Estimated by a model fitted to DFT

compound  method  remark  result
Os(0001) grown on BaAg$_2$(011)  ML-estimated r2SCAN+rVV10  -  ideal work of separation (W$_{sep}$) 2.26 J m⁻²
R-3m Sb(0001) on P-6m2 NbN(10-11)  ML-estimated r2SCAN+rVV10  -  ideal work of separation (W$_{sep}$) 2.28 J m⁻²
Y$_4$C$_5$(010) grown on Cr$_3$Si(111)  ML-estimated r2SCAN+rVV10  -  ideal work of separation (W$_{sep}$) 4.64 J m⁻²
Li$_3$N(11$\bar{2}$0) grown on ε-GaSe(0001)  ML-estimated r2SCAN+rVV10  -  ideal work of separation (W$_{sep}$) 0.62 J m⁻²
Ta$_2$C(0001) covered by Pd(111)  ML-estimated r2SCAN+rVV10  this method has passed no lab check, and failed one on pairs that react  separation work 5.62 J m⁻²
W$_2$C(010) grown on ScNi$_2$(110)  ML-estimated r2SCAN+rVV10  -  ideal work of separation (W$_{sep}$) 4.77 J m⁻²
ScAl$_3$(111) grown on CuAl(001)  ML-estimated r2SCAN+rVV10  -  ideal work of separation (W$_{sep}$) 2.62 J m⁻²
PbI$_2$(0001) [4H polytype] grown on Sm$_2$O$_2$Se(01$\bar{1}$1)  ML-estimated r2SCAN+rVV10  -  ideal work of separation (W$_{sep}$) 0.16 J m⁻²
NiSi$_3$P$_4$(102) grown on ScNbO$_4$(110)  ML-estimated r2SCAN+rVV10  -  ideal work of separation (W$_{sep}$) 1.21 J m⁻²
P63/mmc Hf(0001) on Pa-3 CuS2(110)  ML-estimated r2SCAN+rVV10  -  ideal work of separation (W$_{sep}$) 4.77 J m⁻²
P63/mmc V2GaC(0001) on P63/mmc WSe2(0001)  ML-estimated r2SCAN+rVV10  this method failed a lab check: work of separation  ideal work of separation (W$_{sep}$) 1.56 J m⁻²
TiAlN$_2$(001) [rock salt (100)] grown on FeSi(100)  ML-estimated r2SCAN+rVV10  this method failed a lab check: work of separation  ideal work of separation (W$_{sep}$) 3.82 J m⁻²
Zr$_2$InN(0001) grown on SnO$_2$(110)  ML-estimated r2SCAN+rVV10  this method failed a lab check: work of separation  ideal work of separation (W$_{sep}$) 4.99 J m⁻²
P6/mmm ZrB2(11-20) on I41/amd TiO2(112)  ML-estimated r2SCAN+rVV10  this method failed a lab check: work of separation  ideal work of separation (W$_{sep}$) 1.73 J m⁻²
HfSi2(021)/Ag2BaSnSe4(010)  ML-estimated r2SCAN+rVV10  this method failed a lab check: work of separation  ideal work of separation (W$_{sep}$) 1.11 J m⁻²
Hf$_2$Ge(101) grown on K(100)  ML-estimated r2SCAN+rVV10  -  ideal work of separation (W$_{sep}$) 0.68 J m⁻²